Estimates, from a fitted model

Table. ML-estimated band gap energy [electron-volts].
Sr6Se5S = 3.75
tetragonal Cu1.9776Ag0.0824Zn1.02Ge0.57Si0.41Se4 (space group I-4) = 1.57
rhombohedral rubidium silver samarium telluride (Rb0.5Ag0.5SmTe2) (space group R-3m) = 1.20
Cd0.4Mn0.6Pd3O4 = 0.66
Ti0.08BH2C5.92Br2Cl3O = 2.28
ZnAg2C3.8P0.2O4N4 = 4.01
Sm1.39Ti0.61O2.28N0.66 = 2.12
Ba2TbTeO6 = 4.00